ML-r²SCAN+rVV10 gives SrSbPd3Pb (Pmm2) an energy of formation of -0.6 eV/atom.
ML-DFT-r2SCAN predicts that Pd8AlBi2 (C2/m) has an energy of formation of -0.4 eV/atom.
ML-DFT-r2SCAN gives rhombohedral Ba<sub>8</sub>Bi<sub>3</sub>Ge<sub>3</sub> (R3, rhombohedral) an energy of formation of -0.9 eV/atom.
ML-DFT-r2SCAN predicts that trigonal Hf<sub>2</sub>Nb<sub>3</sub>VMo<sub>16</sub> (P3m1, trigonal) has an energy of formation of -0.1 eV/atom.
ML-DFT-r2SCAN predicts that orthorhombic MgCdCo<sub>3</sub>Pd<sub>3</sub> (Pmmn, orthorhombic) has an energy of formation of -0.2 eV/atom.
ML-DFT-r2SCAN predicts that La3As2I (Immm) has an energy of formation of -1.8 eV/atom.
ML-HSE06+D3 gives rhombohedral KPd<sub>4</sub>AsTe (R3m, rhombohedral) an energy of formation of -0.4 eV/atom.
ML-DFT-HSE06 gives monoclinic Lu<sub>4</sub>HfSi<sub>2</sub>O<sub>12</sub> (C2/m, monoclinic) an energy of formation of -3.5 eV/atom.
ML-r²SCAN+U predicts that tetragonal CdV<sub>2</sub>O<sub>4</sub> (I4<sub>1</sub>/amd, tetragonal) has an energy of formation of -2.2 eV/atom.
ML-DFT-r2SCAN predicts that monoclinic RaSrNb<sub>12</sub>O<sub>32</sub> (Pm, monoclinic) has an energy of formation of -3.0 eV/atom.
ML-r²SCAN+rVV10 predicts that Ta2As3 (C2/m) has an energy of formation of -0.5 eV/atom.
ML-r²SCAN+rVV10 gives rhombohedral YGeTe<sub>3</sub> (R-3, rhombohedral) an energy of formation of -0.9 eV/atom.